Estimates from a network trained on simulations for possibly hypothetical materials:

1. monoclinic F₅FeNi (space group C2/c): ML-HSE06, on the structure from r2SCAN+U optical permittivity ε_opt 2.52
2. monoclinic GeHgO₇PbRb₂Ru (space group Cc): ML-DFT-r2SCAN effective mass of holes 7.5 m₀
3. Lu3Fe on amorphous Al2O3: ML-DFT-r2SCAN (remark: a learned potential made the glass) unrelaxed work of separation 3.64 J/m²
4. 54.8TeO₂·15.9Ta₂O₅·11.5Al₂O₃·17.8PbO glass: ML-r2SCAN+rVV10 (remark: a learned potential made the glass) ΔE_form -2.05 eV/atom